Surrogate-model predictions

hexagonal ZnO(11-20)/tetragonal Cs2HgO2(110) stack by ML-r²SCAN+rVV10 => W_sep 0.7 J/m^2
cubic CsBr(110)/rhombohedral RbLuO2(10-14) stack by ML-r²SCAN+rVV10 => W_sep 0.4 J/m^2
rock-salt PaN(100)/Heusler Co2MnGe(111) stack by ML-r²SCAN+rVV10 => W_sep 3.5 J/m^2
Ni(001) on a NiSi2(111) substrate by ML-r²SCAN+rVV10 (remark: this method has passed no lab check, and failed one on pairs that react) => W_sep 4.1 J/m^2